Formula & Space group & System & Theory & Remark & Result \\
\hline
Zn2AlO2N & Cmc2_1, No. 36 & point defect In_Al & ML-HSE & further charges may be stable & acceptor level (−1/0) above E_v 3.83 eV \\
PdTe2/3C-SiC (110) contact & - & - & ML-r²SCAN with HSE06 band edges & this method failed a lab check & barrier height Φ_Bn 0.41 eV \\
BaHAsO4·H2O & Pbca, No. 61 & - & ML-r²SCAN & - & effective mass of holes 16.6 mₑ \\
GaOCl & Pca2_1, No. 29 & - & ML-r²SCAN & - & electron effective mass m* 0.44 mₑ \\
interface of LaAlxSc1−xO3 (x = 0.75) with CaSnO3 (substrate: LaAl0.5Ga0.5O3(001)) & - & - & an ML model of a dielectric-dependent hybrid with spin–orbit coupling & this method failed a lab check & valence band step from CaSnO3 to LaAl0.75Sc0.25O3 0.75 eV \\
amorphous Ge51As13Se36 & - & - & ML-r²SCAN+rVV10 & a learned potential made the glass & gravimetric density 4.86 g/cc \\
amorphous C:H (11 at.% H, 2.359 g/cm3) & - & - & ML-r²SCAN+rVV10 & a learned potential made the glass & modulus of elasticity 309 GPa \\
Ba2ZrSe4 & I4/mmm & (100) surface & ML-r²SCAN+rVV10 & - & ionization energy 4.89 eV \\